Estimates, from a fitted model

Columns: ML-estimated volume per atom [Å³]; ML-estimated Debye temperature [K]; ML-estimated thermal conductivity λ [W/(m K)]; ML-estimated shear modulus [GPa]; ML-estimated bulk modulus [GPa]
GeK2MgO4 | 15.49, 391, 2.57, 26.7, 59
BiB4S6(SH)3 | 18.82, 230, 2.03, 11.2, 17.7
GaSrGeH (space group #156) | 19.58, 333, 4.18, 39.5, 49.9
C20H16Cl4CoS8Se8 (space group #15) | 15.51, 211, 2.03, 6.6, 12.6
Sr2FeSi2O7 (space group P-421m) | 14.05, 457, 2.05, 41.6, 101
Ba2Fe2Se2O11 (space group P21/m) | 14.59, 339, 2.77, 31.6, 67
Ti2H5Si3N2F9 | 12.47, 332, 1.95, 15.0, 23.9
K4SbPF10 | 16.85, 222, 0.77, 9.4, 21.8
CoTi3Te6 | 23.8, 228, 1.12, 29.5, 50
MnHgS2Cl | 22.7, 184, 0.91, 16.0, 34.5
EuAl9Ir2 | 17.87, 366, 18.1, 65, 107
CaBPt3 (space group #221) | 15.31, 262, 38.1, 64, 166
CuAsH5C2O4 | 10.40, 304, 1.68, 11.6, 20.7
KH2C3ClO3 | 13.14, 260, 1.65, 7.7, 14.6
Ce3Ge2BrO8 | 15.21, 378, 2.39, 48.4, 111
RbPbCo2F9 | 14.68, 269, 1.19, 22.0, 43.3